ML-r²SCAN predicts that K2AgNbO4 [C2/m, no. 12] has a vibrational free energy (600 K) of -110 meV/atom.